MgRh2Ge (Fm-3m) by ML-r2SCAN+rVV10 -> energy of formation -0.66 eV/atom